ML-r2SCAN+U+rVV10 gives NaCu5Br4Cl8 [P-1] a mean electron mass of 4 m_e. ML-r2SCAN meta-GGA gives a dilute Pt dopant in iridium (Ir) [Fm-3m] a heat of solution from its element of 0.3 eV. ML-r2SCAN with HSE06 band edges gives a titanium substitutional on lanthanum in Ca2LaNbO6 [R3] (remark: further charges may be stable) a transition level above valence band (+1/0) of 4.2 eV. ML-r2SCAN+rVV10 gives 1L-PtSe2 on a Td-WTe2 electrode a unrelaxed work of separation of 0.3 J/m².